Please note that all values here are machine-learned estimates of the indicated method's results, not actual calculations or measurements. Some random noise has been added.

If surrogate HSE06 is used for Sb_Si-P_C in 3C-silicon carbide (F4̄3m, cubic), the resulting binding energy (positive if they attract) (between neutral defects) is 0.4 eV.
At the surrogate HSE06 level, the binding energy (positive if they attract) (between neutral defects) for an antimony–antimony defect pair (SbO–SbAl) in corundum (alumina) is about 5.27 eV.
Density functional theory with surrogate HSE06 puts the incremental interstitial binding energy for the complex formed when the Hf_i defect joins a vacancy decorated with two As on adjacent substitutional sites in Si (remark: all defects neutral) at 2.44 eV.
We consider monolayer MoS₂ containing the Y-on-Mo substitution and an added Cr atom on top of the layer as nearest neighbours (remark: all defects neutral), for which the surrogate HSE06 pair binding energy is 2.09 eV.
With exchange and correlation described by surrogate r2SCAN+rVV10, the relaxed work of separation (impurity left on the energetically preferred surface) for CuAu(101) on TiSi₂(010) (C49 type) with 0.20 ML of Ti trapped beneath the film (remark: this method has passed no lab check, and failed one on pairs that react) is 3.1 J/m2.
